Machine-learning estimates, not calculations

Ge (space group Fd-3m), vacancy-mediated Sb_Ge (V_Ge partner), q = -1, diamond-cubic by surrogate HSE06 => activation energy for migration 0.98 eV
rutile SnO2 (space group P42/mnm), one Li atom in an interstitial position directly beside Ca on the Sn sublattice by surrogate HSE06 => neutral-state association energy 2.83 eV